Estimates, from a fitted model

# ML-estimated energy gap [electron volts]; ML-estimated formation enthalpy [eV/atom]; ML-estimated Debye temperature [K]; ML-estimated bulk modulus [gigapascals]
Bi2Te2.3O0.7: 0.26 -0.39 152 42.0
SrZn1.92Be0.08As2: 1.05 -0.73 297 60
La0.9Y0.1H3: 2.02 -0.61 400 68
NaSrB5O9: 4.88 -2.8 458 44.3
BaCaCdTe3: 1.98 -1.4 177 32.7
ZnSc2Te4: 0.59 -1.2 210 43.3
Ga1.5Cu0.52S2.48: 2.45 -0.9 327 66
AlP0.96As0.04: 2.40 -0.8 526 88
Ti0.98B0.02CdO3: 3.69 -2.5 451 169
trichloroamine (NCl3): 3.74 0.09 160 6.8
LiEuCl3: 3.48 -2.5 245 33.3
P4/mmm Bi1.64Sb0.36YO4Cl: 2.27 -2.2 300 76
Li3Fe2O4: 1.40 -1.9 536 104
CsLaSnS4: 2.95 -1.5 180 22.0
Ge0.41Pb0.59S: 1.30 -0.46 190 40.0
Rb2TeCl4I2: 1.89 -1.2 137 15.0
MoPtS4: 1.25 -0.53 224 33.2
Si0.02Ge0.98O2: 4.87 -2.0 469 83
CrTlSe1.97S0.03: 0.49 -0.62 193 51
K0.36I0.64As: 1.74 -0.51 145 15.5
KGdGeS4: 3.29 -1.5 225 28.1
GdSiNO2: 5.16 -2.9 468 126
K2NbCsSe4: 2.52 -1.3 138 15.4
In4SiGe4: 0.59 0.01 234 56
Ce8Ga2S15: 1.95 -2.2 288 71
La6Mg2SeO10: 3.88 -3.5 391 115
Ga1.85Co0.15S3: 2.65 -0.9 309 48.7
K5InSe4: 2.60 -1.3 173 19.3
Ca2ZnTeO6: 4.27 -2.4 475 146
La2Mn0.8Fe0.2CoO6: 1.10 -2.8 392 155
LaTeF: 1.76 -3.0 265 71
Nd0.8La0.2RhO3: 1.47 -2.4 425 183